Note: every value here is a machine-learned estimate of the named method's result; none was calculated or measured. Some random noise has been added.

The ML-HSE06 functional places the neutral-pair binding energy for the nearest-neighbour pair of one Re atom in place of a host Mo atom and an added H atom on top of the layer in monolayer MoS2 at 1.4 eV.
Result for a pair of adjacent defects in Hf0.5Zr0.5O2 in hafnia's polar orthorhombic form, with Hf and Zr in alternate (001) planes comprising an interstitial Ta atom and substitutional In on the Zr site, ML-HSE06 level, neutral-state binding energy: 5.5 eV.
This section concerns As on the O sublattice with a single Ag interstitial as its nearest neighbour in Cu2O (Pn-3m), whose association energy (energy released on pairing, with all species neutral) in ML-HSE06 is 2.3 eV.
ML-HSE06 pair binding strength (energy by which the neutral pair lies below its separate neutral constituents) for the Pt_i defect next to interstitial Pt in wurtzite BeO: about 3.64 eV.
When the Na interstitial next to N at an interstitial site in hexagonal La2O3 is treated with ML-HSE06, the pair binding strength (energy by which the neutral pair lies below its separate neutral constituents) is 4.0 eV.
Within ML-HSE06, the defect-defect binding energy for a single Sb atom replacing As next to Pt at an interstitial site in zinc-blende GaAs (remark: all defects neutral) comes to about -0.17 eV.
If you need the binding energy for one vanadium atom in an interstitial position and interstitial Pd side by side in CaF2 (Fm-3m) (remark: all defects neutral), ML-HSE06 gives 0.6 eV.
With the ML-HSE06 functional, the pairwise binding energy for one C atom in place of a host N atom and one As atom in place of a host O atom on neighbouring sites in orthorhombic Si2N2O (remark: all defects neutral) works out to about 1.70 eV.
[ML-HSE06] The pair binding strength (energy by which the neutral pair lies below its separate neutral constituents) for H on the O sublattice paired with the Sc_i defect at nearest-neighbour distance in α-quartz SiO2 is 2.13 eV.
The ML-HSE06 data give the defect binding energy (pair and separate parts all uncharged, positive means bound) for one Fe atom in place of a host Ga atom directly beside the As monovacancy in InGaAs2 as 0.30 eV.
